Machine-learning estimates, not calculations

When vacancy-assisted Nb on Si sites (with V_Si) with charge +2 in SiC in P63mc (4H) is calculated with ML-predicted r2SCAN, the migration barrier is 4.84 eV.